Surrogate-model predictions

With ML-predicted r2SCAN+rVV10, we obtain for the SiS₂ (100) (Ibam)/4H SiC (0001)A interface a work of separation of 1 J/m².